Learned estimates of DFT results for known or invented materials (not first-principles results)

Rh5S8 (P-3m1) by ML-r2SCAN -> plasma frequency 1.9 eV
orthorhombic NiY3 (Cmcm) by ML-r2SCAN -> shear modulus 20 GPa
monoclinic AlIrOs2Ta2Zn2 (C2/m) by ML-r2SCAN -> plasma frequency 1.8 eV
hexagonal SiTa2Zr3 (P63/mmc), Si/Zr site exchange, charge: 0 by ML-r2SCAN -> energy to exchange two nearby atoms 1.6 eV
tetragonal CaIr2PSi (P4/nmm), (104)-oriented surface by ML-r2SCAN -> surface energy 1.3 J/m²
C3H5N5O3Mg (Cc) by ML-r²SCAN+rVV10 -> shear modulus 16 GPa
TiNbS4 bilayer by ML-r²SCAN+rVV10 (remark: this method failed a lab check) -> work of separation 0.35 J/m²
amorphous Y47Si22Lu19Hf12 oxide by ML-r²SCAN with HSE06's shift (remark: a learned potential made the glass; this method failed a lab check) -> estimated Tauc gap 5.7 eV